# Output of a DFT surrogate for known or invented materials

With ML-r2SCAN+rVV10 with HSE06 band edges, we obtain for the cubic LaMg2 (100)/cubic CaS (100) interface (remark: this method failed a lab check) an electron barrier of 0.41 eV.
With ML-HSE06, we obtain for P vacancy in YMg3AsP2 (space group R3m) (remark: further charges may be stable) a transition level above valence band (0/-1) of 1.63 eV.
With ML-r2SCAN with HSE06 band edges, we obtain for the H-terminated diamond (100)/WP2 interface (remark: this method failed a lab check) an electron barrier of 4.91 eV.
With ML-r2SCAN, we obtain for the 6H-SiC (000-1)/MgPd interface an interface energy of 1.80 J/m².
With ML-r2SCAN, we obtain for Fe1 Pt2 Sc1 Si1 (space group P-1) a plasma frequency of 2.36 eV.
Calculations on amorphous Ta–La–Si–Y–O (19.5 at.% Ta, 5.4 at.% La, 3.5 at.% Si, 3.1 at.% Y and 68.5 at.% O) with ML-r2SCAN with HSE06's shift (remark: a learned potential made the glass; this method failed a lab check) yield an estimated Tauc gap of 4.90 eV.
With ML-HSE06 + SOC, we obtain for an Al0.3125Ga0.6875As/In0.25Al0.625Ga0.125As heterostructure, strained to GaAs (001) (remark: this method failed a lab check) an electron barrier from the first layer into the second of 0.00 eV.
With ML-r2SCAN, we obtain for Ag2 F8 H2 Sr1 (space group C2/m) a mean electron effective mass of 7.4 electron masses.
Calculations on Mn12 Sc1 Sn4 Zn12 (space group I-43m) with ML-r2SCAN yield a shear modulus of 40.9 GPa.
Calculations on Ga2 In4 O9 (space group P-3c1) with ML-r2SCAN yield an electronic permittivity by r2SCAN of 4.35.
With ML-r2SCAN with HSE06 band edges, we obtain for the Ga2AsP (110)/Au2Bi interface (remark: this method failed a lab check) an electron barrier of 1.26 eV.
Calculations on B1 N3 Sr3 (space group P4/mmm) with ML-DD-r2SCANH yield an estimated band gap of 1.73 eV.
With ML-HSE06 on a learned potential's paths, we obtain for O migration by the vacancy mechanism in MnGa14O22 (space group P-1) (charge: -2, path: the easiest) a migration barrier of 1.52 eV.
Calculations on the (0001) surface of TiMo2Co2C2 (space group P3m1) with an ML model of the study of adsorption in HSE06+D4 (starting from r2SCAN+rVV10's structures) yield an adsorption energy of H by HSE06+D4 of -0.83 eV.
With ML-r2SCAN+rVV10 with HSE06 band edges, we obtain for a N-for-O substitution in O5 P1 V1 (space group P4/n) (in the growth limit that most favours this defect) (remark: further charges may be stable) a formation energy with Fermi level in mid gap of 3.78 eV.
Calculations on a film of Al0.8Zr0.2O1.37N0.15 on 1L MoS2 with ML-r2SCAN with hybrid band edges (remark: a learned potential made the glass; this method failed a lab check) yield an electron barrier of 2.15 eV.
Calculations on Mg4 N12 P6 Se1 (space group I-43m) with ML-HSE06 yield an estimated band gap of 6.37 eV.
With ML-r2SCAN, we obtain for a neutral O vacancy in V3O4 (space group Fd-3m) (O-rich) a formation energy of 5.74 eV.
Calculations on scheelite-type NaReO4 with ML-r2SCAN yield a hole mass of 5.0 m_e.
Calculations on Al3 Er2 N5 (space group Pmn21) with ML-r2SCAN+rVV10 yield a shear modulus of 96 GPa.
Calculations on the (112) surface plane of Gd4 Ni2 O1 (space group I4/mmm) with ML-r2SCAN yield an adsorption energy of O by r2SCAN of -3.10 eV.
Calculations on BaSn on amorphous SiO2 with ML-r2SCAN (remark: a learned potential made the glass; this method failed a lab check) yield an effective work function of 2.84 eV.
With ML-r2SCAN, we obtain for the (121) surface plane of Ga1 Mg1 Rh1 S4 (space group Imma) a surface energy of 0.79 J/m².
With ML-r2SCAN with HSE06 band edges, we obtain for a missing Ca atom in Ca5 O11 Si3 (space group P-1) (in the growth limit that most favours this defect) (remark: further charges may be stable) a formation energy with Fermi level in mid gap of 0.22 eV.